# Predictions of a model fitted to DFT (not simulated directly)

| Compound | Theory | Interfacial energy per unit area (γ_int) [J/m²] |
|---|---|---|
| Ga2AsP(001) contacted by Mo2N | ML-DFT-r2SCAN | 1.17 |
| N-terminated diamond(001) contacted by YAu | ML-DFT-r2SCAN | 1.32 |
| c-BN(110) contacted by Au3Zn | ML-DFT-r2SCAN | 3.59 |
| InGaAs2(110) contacted by PdGa | ML-DFT-r2SCAN | 0.86 |